Estimates, from a fitted model

For each compound: ML-estimated bulk modulus B [GPa]; ML-estimated formation enthalpy [eV/at.]; ML-estimated Debye temperature [K]; ML-estimated thermal conductivity [W/(cm K)]; ML-estimated Young modulus [gigapascals]
CaRb2O7Br2: 29.0, -1.17, 260, 0.010, 41
tetragonal Lu0.3Gd0.7VO4 (No. 141): 128, -3.14, 396, 0.070, 130
CuNi2: 169, -0.01, 422, 1.2, 190
NaAu (C2/c): 37.5, -0.28, 174, 0.51, 37
MoS3: 35.5, -0.64, 277, 0.079, 57
Hf0.81Ta0.19: 106, -0.03, 167, 0.18, 100
YAsRu: 135, -1.00, 326, 0.10, 170
CaBe5: 77, 0.00, 849, 0.62, 150
Li2NiV2O7: 97, -2.26, 531, 0.030, 120
KGaCu2O6: 48.4, -1.14, 331, 0.044, 62
Cs3PdI7: 10.2, -1.02, 92.8, 0.0049, 12
Sb4Te5: 37.3, -0.12, 164, 0.012, 46
AsClF8: 10.1, -1.54, 176, 0.012, 15
ErW2: 177, 0.01, 264, 0.20, 190
Sm0.85Eu0.15Tl3: 49.0, -0.37, 138, 0.23, 49
PdGe0.94Si0.06: 137, -0.45, 301, 0.28, 140
Zr2SmS: 92, -1.13, 268, 0.12, 120
LiYTe2: 33.1, -1.49, 213, 0.017, 51
Zn0.74Fe0.18Mg0.08Al1.4925Cr0.4975O4: 202, -2.83, 674, 0.053, 240
CaSb2O4: 36.0, -2.05, 260, 0.024, 49
La0.94Ce0.06Co1.8As2: 84, -0.82, 314, 0.10, 140
NaDy(SiO3)2: 92, -3.28, 507, 0.030, 130
YbSc3Ge12: 86, -0.48, 349, 0.21, 130
Zn2Ge2AsP3: 77, -0.26, 394, 0.12, 120
Si4Ir5: 248, -0.60, 335, 0.26, 270
ZrBa0.3Si0.7S: 103, -1.55, 399, 0.12, 160
Ho2Ti4N6C: 218, -1.67, 638, 0.12, 360
Li2MnSO5: 61, -2.13, 467, 0.021, 74
K2Ce(AsO4)2: 46.3, -2.28, 323, 0.024, 63
KEuTe2: 26.1, -1.53, 154, 0.016, 32
Cd0.04Zn1.96Ta2O7: 160, -2.60, 417, 0.020, 190
CdPdO2: 138, -0.95, 316, 0.08, 110